ML estimates for possibly hypothetical materials (not calculations):

ML-r2SCAN with HSE06 band edges gives Sc3In on 3C-SiC(001) (remark: this method failed a lab check) an electron barrier of 0.2 eV.